These calculated values have been blurred a little, so none is exact.

In the approximate HSE06 hybrid DFT description of an Y–La defect pair (Y_Zr–La_Zr) in ZrSiO4 (I41/amd, no. 141), the pair binding energy for neutral pair from neutral constituents (energy cost of separating the pair) is about 0.01 eV.
The short answer is that the approximate r²SCAN+rVV10 with HSE06 band edges Schottky barrier to the conduction band for NbC(100) (Fm-3m) deposited on MgCN2(01-12) (R-3m) (remark: this method failed a lab check: a barrier's change between two metals on one substrate) is about 2.3 eV.
For a Li–Al defect pair (Li_Ga–Al_Ga) in monoclinic Ga2O3, the (2−/−) defect level below the bottom of the conduction band expected from approximate HSE06 hybrid DFT is about 2.43 eV.
According to approximate HSE06 hybrid DFT, the (4+/5+) defect level above the top of the valence band for a N–Mg defect pair (N_O–Mg_Zn) in ZnGaInO4 (P2/m, no. 10, alloy in an ordered configuration) (remark: Mg_Zn–N_O(+5) has rearranged away from the named sites; Mg_Zn–N_O(+5) may not be converged; Mg_Zn–N_O(+4) has rearranged away from the named sites; Mg_Zn–N_O(+4) may not be converged) equals about 0.6 eV.
Next is the AlxGa1−xAs (x = 0.625)/AlAs1−xPx (x = 0.0625) heterojunction, (110) orientation, at the in-plane lattice constant of GaAs, where approximate HSE06 with spin–orbit coupling puts the conduction band offset of AlAs0.9375P0.0625 with respect to Al0.625Ga0.375As at -0.53 eV.
The approximate r2SCAN meta-GGA data give the band offset shift (In0.25Ga0.75As − GaAs) for Bi in place of As at the interface of In0.25Ga0.75As on GaAs(001) (1.56×10¹⁴ per cm²) as 0.0 eV.
Going by approximate r2SCAN meta-GGA, the pair binding energy for Al_La^{0} + Va_La^{-} -> (Al_La–Va_La)^{-} (energy cost of separating the pair) for a vacancy–Al defect pair (Va_La–Al_La) in hexagonal La2O3 (remark: the host may rearrange around Al_La–v_La(-1); Al_La–v_La can rearrange into a lower defect; the host may rearrange around v_La(-1)) should be 0.5 eV.
Checked the approximate HSE06 with spin–orbit coupling conduction band offset of In0.0625Al0.375Ga0.5625As0.1875P0.8125 with respect to AlP for the AlP/In0.0625Al0.375Ga0.5625As0.1875P0.8125 heterojunction, (001) orientation, at the in-plane lattice constant of AlP0.75Sb0.25 and got about 0.48 eV.
Estimated pair binding energy for neutral pair from neutral constituents (energy cost of separating the pair) for a H–Sn defect pair (H_i–Sn_Zn) in wurtzite ZnO (P63mc, no. 186) (approximate HSE06 hybrid DFT): about 0.61 eV.
With the approximate r2SCAN meta-GGA functional, the energy difference ΔE for Ge-site substitution in the first Ge atomic layer, measured from the main interface site for Se substituting for Ge or Si at the Ge/Si(110) heterointerface (1.59×10¹⁴/cm²) works out to 0.0 eV.
Estimated intergranular segregation free energy for Cu-doped Al at 600 K (approximate r2SCAN meta-GGA): -0.38 eV.
The approximate HSE06 hybrid DFT prediction for the dopant energy at the interface relative to that in bulk In0.5Al0.5As of Ge incorporated on Al or In sites at the In0.5Al0.5As/InP(001) heterojunction interface (1.43×10¹⁴/cm²) is 0.0 eV.
Result for a Ga-on-As antisite defect (Ga_As) in cubic GaAs, approximate HSE06 hybrid DFT level, (−/0) defect level below the bottom of the conduction band: about 1.14 eV.
